Surrogate-model predictions

Compound & Theory & Remark & Result \\
\hline
cubic ScPt(110) deposited on hexagonal SrPd5(0001) & ML-r2SCAN+rVV10 & - & work per unit area to separate the interface into two free surfaces 3.7 J m-2 \\
cubic ZrCoBi(100) deposited on cubic MgRh2O4(100) & ML-r2SCAN+rVV10 & - & work per unit area to separate the interface into two free surfaces 3.9 J m-2 \\
Pm-3m MgPd(100) on Pnma PbBr2(100) & ML-r2SCAN+rVV10 & this method failed a lab check: work of separation & work per unit area to separate the interface into two free surfaces 0.8 J m-2 \\
hexagonal holmium(10-11) deposited on tetragonal lanthanum oxyfluoride (101) & ML-r2SCAN+rVV10 & this method failed a lab check: work of separation & work per unit area to separate the interface into two free surfaces 1.4 J m-2 \\
cubic indium arsenide (110) deposited on orthorhombic thorium diselenide (101) & ML-r2SCAN+rVV10 & - & work per unit area to separate the interface into two free surfaces 0.6 J m-2 \\
hexagonal NdGa2(0001) deposited on hexagonal cadmium selenide (10-10) & ML-r2SCAN+rVV10 & this method failed a lab check: work of separation & work per unit area to separate the interface into two free surfaces 1.7 J m-2 \\
Pna21 ZnGeN2(010) on P43212 SiO2(001) & ML-r2SCAN+rVV10 & - & work per unit area to separate the interface into two free surfaces 2.7 J m-2 \\
potassium(110)/Ti-terminated tetragonal perovskite-type lead titanate (100) stack & ML-r2SCAN+rVV10 & this method failed a lab check: a work of adhesion's change between two substrates & reversible work per unit area to separate the interface into two free surfaces 1.1 J m-2 \\